Task: estimate the ML-HSE06 result for MgZrTa<sub>2</sub>O<sub>8</sub> (P1).
Answer: estimated electronic band gap 5.4 eV